Estimates, from a fitted model

For each compound: ML-estimated volume per atom [Å³ per atom]; ML-estimated thermal conductivity [W/mK]; ML-estimated enthalpy of formation [eV/at.]; ML-estimated fusion temperature [kelvins]; ML-estimated highest phonon frequency [cm^-1]
Na4TaC8S6Se10, 23.8 1.29 -0.21 620 1200
Ge2ILa3S8, 25.0 0.88 -1.58 1444 430
Zr2CoSi2 (C2/m), 15.98 16.5 -0.91 2221 440
NaH5Pb3SN2O4, 14.21 0.99 -0.77 707 2700
WSeBr4 (P21/c), 30.6 1.03 -0.53 521 330
RbLi2FeO3, 13.07 2.37 -1.92 1218 740
CdH5C5SCl2O, 13.67 1.26 -0.29 491 3200
LiZnRhF6, 11.19 2.38 -2.37 1031 600
LaP4H4NO8F1.6Cl6.4, 17.66 1.38 -1.84 517 2200
Na2Al2GeO6, 12.85 3.40 -2.70 1457 910
O8Se2SrW, 14.51 1.44 -1.82 1099 950
Ca2Tl2S3O12, 14.83 1.39 -2.02 1049 1200
CuSbH12C6F6, 10.64 1.57 -0.65 361 3100
LiPd2F5, 12.35 3.09 -1.92 955 560
CdPt2Se3, 21.3 1.70 -0.43 1290 220
ZrMn2SiSn3, 18.12 6.1 -0.33 1309 320
Lu2Fe14Ga, 13.72 14.7 -0.10 1561 320
LiAgFeAsS4F, 20.0 1.13 -0.77 842 490
C8H9FOS, 10.09 2.06 -0.19 411 3200
Sr2Mn2In2O (P63/mmc), 22.7 1.54 -0.97 1279 370
Hf0.75Fe0.25Co2, 13.24 14.7 -0.34 1722 300
Nd4CuPd, 27.1 2.96 -0.38 962 150
H10PSeO10, 9.65 1.03 -1.24 418 3100
Hg19P10Br18, 26.6 0.62 -0.42 601 390
TiBe11.5W0.5, 8.97 35.7 -0.17 1919 840
NaInSiAs4C5, 21.1 4.60 0.36 883 1400
Na3TaHO2F7, 12.66 1.16 -2.75 737 1400
Rb2Co3P24, 19.12 3.86 -0.30 1101 540
TaNiTe2, 22.4 2.69 -0.42 1396 240
H4N3O4PTe2Zn, 12.94 1.13 -0.83 672 2700
K3Nb2Ag3Se8, 28.8 0.69 -0.85 996 300
Ga2H12C4O5N2F2, 9.31 1.55 -1.00 556 3200